Formula & Space group & Theory & Predicted band gap E$_g$ [eV] \\
\hline
CsGa$_4$Sb$_3$As$_2$ & P2$_1$ & ML-r2SCAN+rVV10 & 0.68 \\